formula  space group  system  theory  work function [eV]
SmVSb₃  Pbcm  (011)-oriented surface  ML-r2SCAN+rVV10  4.36